Estimated by a model fitted to DFT

According to ML-estimated HSE06 hybrid DFT, the Ba–Si complex (Ba(Al)–Si(Al)) in theta-Al2O3 (No. 12) has a binding energy (positive if they attract) (Ba_Al(-1) + Si_Al(-1) → Ba_Al–Si_Al(-2)) of 0.32 eV.
At the ML-HSE06 hybrid DFT level, P on Ge's site next to Pd on Ge's site in diamond-cubic Ge (Fd-3m) shows a binding energy (positive if they attract) (P_Ge(+1) + Pd_Ge(-1) → P_Ge–Pd_Ge(0)) of 0.61 eV.
At the estimated HSE06 hybrid DFT level, the K–vacancy complex (K(Si)–V(O)) in sinoite (Si2N2O) shows a binding energy (positive if they attract) (K_Si(0) + v_O(0) → K_Si–v_O(0)) of 4.47 eV.
At the ML-predicted HSE06 hybrid DFT level, the Ga–vacancy complex (Ga(Hf)–V(Hf)) in zircon-type HfSiO4 shows a binding energy (positive if they attract) (Ga_Hf(-1) + v_Hf(-2) → Ga_Hf–v_Hf(-3)) of -0.05 eV.
According to surrogate HSE06 hybrid DFT, the Mn–Y complex (Mn(Sn)–Y(Sn)) in cassiterite (SnO2) has a binding energy (positive if they attract) (Mn_Sn(+1) + Y_Sn(0) → Mn_Sn–Y_Sn(+1)) of 0.99 eV.
At the estimated HSE06 hybrid DFT level, the Hf–Zn complex (Hf(Mo)–Zn(Mo)) in molybdenite (MoS2) (No. 194) shows a binding energy (positive if they attract) (Fermi level at the conduction band's bottom) of -1.38 eV.
According to ML-HSE06 hybrid DFT, the Cu–O complex (Cu(i)–O(i)) in bixbyite In2O3 (No. 206) has a binding energy (positive if they attract) (Cu_i(+1) + O_i(0) + e⁻ → Cu_i–O_i(0)) of 1.4 eV.
At the estimated HSE06 hybrid DFT level, Ge on Si's site next to interstitial Mn in zinc-blende SiGe (F-43m) (an ordered alloy) shows a binding energy (positive if they attract) (Ge_Si(0) + Mn_i(0) → Ge_Si–Mn_i(0)) of 0.19 eV.
At the ML-estimated HSE06 hybrid DFT level, the In–Si complex (In(C)–Si(C)) in diamond (C) shows a binding energy (positive if they attract) (In_C(-1) + Si_C(0) → In_C–Si_C(-1)) of -2.66 eV.
At the ML-estimated HSE06 hybrid DFT level, Hf on B's site next to Mg on B's site in BN (F-43m) shows a binding energy (positive if they attract) (Fermi level at the conduction band's bottom) of 0.15 eV.
At the ML-estimated HSE06 hybrid DFT level, Si on Ga's site next to interstitial Mn in InGaZnO4 (P2/m) (an ordered alloy) shows a binding energy (positive if they attract) (Fermi level at the conduction band's bottom) of 0.15 eV.
According to surrogate HSE06 hybrid DFT, the Be–C complex (Be(Ga)–C(i)) in beta-Ga2O3 has a binding energy (positive if they attract) (Fermi level at the host's own trapped hole's level) of 1.22 eV.